## HfOMo [I4mm]
ML-r2SCAN+rVV10 results
total magnetic moment per atom: 0.000 Bohr magnetons per atom

## LiBeSc5V2N8 [P2/m]
ML-r2SCAN results
total magnetic moment per atom: 0.000 Bohr magnetons per atom

## VNiSi4 [P2]
ML-r2SCAN results
total magnetic moment per atom: 0.001 Bohr magnetons per atom

## SrPd3P2 [C2/m]
ML-r2SCAN results
total magnetic moment per atom: 0.000 Bohr magnetons per atom

## K3CuO2F2 [C2/m]
ML-r2SCAN+rVV10 results
total magnetic moment per atom: 0.000 Bohr magnetons per atom

## FeCd7Ga8Sn16Sb32 [P-4]
ML-r2SCAN+rVV10 results
total magnetic moment per atom: 0.001 Bohr magnetons per atom

## Cd3Ga4HgAs4Se4 [Pmn2_1]
ML-HSE06+D3 results
total magnetic moment per atom: 0.000 Bohr magnetons per atom

## BaCo2Pd3 [Pmma]
ML-r2SCAN results
total magnetic moment per atom: 0.664 Bohr magnetons per atom